I-42d AgGaSe2(110) with a Fm-3m ThP(100) overlayer
functional: ML-r2SCAN+rVV10 with HSE06 band edges
remark: this method failed a lab check
ΦBn: 0.16 eV

P42/mbc PdSe(001) with a Pm-3n V3Sn(111) overlayer
functional: ML-r2SCAN+rVV10 with HSE06 band edges
remark: this method failed a lab check
ΦBn: 0.19 eV

R-3m Ba3P2O8(0001) with an Im-3m W(110) overlayer
functional: ML-r2SCAN+rVV10 with HSE06 band edges
remark: this method failed a lab check
ΦBn: 4.15 eV

Fd-3m ZnAl2S4(110) with a Fm-3m TaC(100) overlayer
functional: ML-r2SCAN+rVV10 with HSE06 band edges
remark: this method failed a lab check
ΦBn: 0.77 eV

R-3m RbTmS2(10-14) with a Pnma SrNbO3(010) overlayer
functional: ML-r2SCAN+rVV10 with HSE06 band edges
remark: this method failed a lab check; 4f levels left out
ΦBn: 0.49 eV

P63/mmc Ti2GaN(0001) on R-3m Cs2O(0001)
functional: ML-r2SCAN+rVV10 with HSE06 band edges
remark: this method failed a lab check
ΦBn: 1.79 eV

P63/mcm Ti5Si3(10-11) on Cmc21 Si2N2O(110), fit 3
functional: ML-r2SCAN+rVV10 with HSE06 band edges
remark: this method failed a lab check
ΦBn: 3.42 eV

Fm-3m SrSe(100) with an I41/amd Mo2N(101) overlayer
functional: ML-r2SCAN+rVV10 with HSE06 band edges
remark: this method failed a lab check
ΦBn: 0.49 eV

P21/c LaTaO4(100) with a P63/mmc NbSe2(0001) overlayer
functional: ML-r2SCAN+rVV10 with HSE06 band edges
remark: this method failed a lab check
ΦBn: 3.73 eV

R-3m PdCoO2(0001) on Fd-3m MgAl2O4(110)
functional: ML-r2SCAN+rVV10 with HSE06 band edges
remark: this method failed a lab check
ΦBn: 3.73 eV

Fd-3m Ge(100) with a C2/m TaAs2(20-1) overlayer
functional: ML-r2SCAN+rVV10 with HSE06 band edges
remark: this method failed a lab check
ΦBn: 0.61 eV

Cmc21 Bi2SiO5(100) with an I41/amd Sn(110) overlayer
functional: ML-r2SCAN+rVV10 with HSE06 band edges
remark: this method failed a lab check
ΦBn: 0.85 eV

F-43m SiGe(110) with a Cmmm Ta5B6(010) overlayer
functional: ML-r2SCAN+rVV10 with HSE06 band edges
remark: this method failed a lab check
ΦBn: 0.60 eV

I-42d AgInTe2(110) with a P-62m Pd2Ge(10-10) overlayer
functional: ML-r2SCAN+rVV10 with HSE06 band edges
remark: this method failed a lab check
ΦBn: 0.19 eV

P63/m LaBr3(10-11) with a Fm-3m Pd(100) overlayer
functional: ML-r2SCAN+rVV10 with HSE06 band edges
remark: this method failed a lab check
ΦBn: 1.79 eV

R-3c GaF3(01-12) with a P63/mmc Ta2GaC(0001) overlayer
functional: ML-r2SCAN+rVV10 with HSE06 band edges
remark: this method failed a lab check
ΦBn: 1.22 eV

Fd-3m TiW(110) [bcc (110)] on Ia-3 Dy2O3(110)
functional: ML-r2SCAN+rVV10 with HSE06 band edges
remark: this method failed a lab check; 4f levels left out
ΦBn: 1.11 eV

Fm-3m SrO(100) with an I4/mcm CoSn2(100) overlayer, fit 2
functional: ML-r2SCAN+rVV10 with HSE06 band edges
remark: this method failed a lab check
ΦBn: 2.22 eV

P63/mcm Ti5Si3(10-10) on F-43m CdS(110)
functional: ML-r2SCAN+rVV10 with HSE06 band edges
remark: this method failed a lab check
ΦBn: -0.05 eV

C2/m Zn2V2O7(021) with a R-3m Bi(0001) overlayer
functional: ML-r2SCAN+rVV10 with HSE06 band edges
remark: this method failed a lab check
ΦBn: 0.22 eV

F-43m ZnSe(110) with a Pm-3m CoAl(110) overlayer
functional: ML-r2SCAN+rVV10 with HSE06 band edges
remark: this method failed a lab check
ΦBn: 0.37 eV

Pnma Sn2S3(001) with a Fm-3m Ag(100) overlayer
functional: ML-r2SCAN+rVV10 with HSE06 band edges
remark: this method failed a lab check
ΦBn: 0.34 eV

R3c BiFeO3(11-20) with an I4/mcm W5Si3(110) overlayer
functional: ML-r2SCAN+rVV10 with HSE06 band edges
remark: this method failed a lab check
ΦBn: 1.11 eV

P6322 SrTa4O11(10-12) with a P4/nmm ZrS(001) overlayer
functional: ML-r2SCAN+rVV10 with HSE06 band edges
remark: this method failed a lab check
ΦBn: 0.69 eV

F-43m SiC(110) with an I4/mmm NbPd3(001) overlayer
functional: ML-r2SCAN+rVV10 with HSE06 band edges
remark: this method failed a lab check
ΦBn: 0.66 eV

P63mc AlN(10-10) with a Fm-3m PrH2(110) overlayer, fit 2
functional: ML-r2SCAN+rVV10 with HSE06 band edges
remark: this method failed a lab check; 4f levels left out
ΦBn: 2.12 eV

Fd-3m ZnGa2O4(110) with an I41md NbAs(101) overlayer
functional: ML-r2SCAN+rVV10 with HSE06 band edges
remark: this method failed a lab check
ΦBn: 0.75 eV

Fm-3m ScSb(100) on Fd-3m MgAl2O4(100)
functional: ML-r2SCAN+rVV10 with HSE06 band edges
remark: this method failed a lab check
ΦBn: 2.64 eV

F-43m AlSb(110) with a P63mc MoN(10-10) overlayer
functional: ML-r2SCAN+rVV10 with HSE06 band edges
remark: this method failed a lab check
ΦBn: 0.87 eV

I4/mmm MoSi2(001) on P-3m1 CaZn2As2(0001)
functional: ML-r2SCAN+rVV10 with HSE06 band edges
remark: this method failed a lab check
ΦBn: 0.85 eV

R-3m Bi2Te2S(0001) with a Fm-3m Ir(100) overlayer
functional: ML-r2SCAN+rVV10 with HSE06 band edges
remark: this method failed a lab check
ΦBn: -0.59 eV

Pnma Sb2Se3(100) with a P6/mmm LaZn5(0001) overlayer
functional: ML-r2SCAN+rVV10 with HSE06 band edges
remark: this method failed a lab check
ΦBn: 0.40 eV